A fitted model's guesses (not simulated directly):

formula	space group	functional	elastic constant (C12) [GPa]
LaCuO2(O2)	P-1, no. 2	ML-r²SCAN+U	74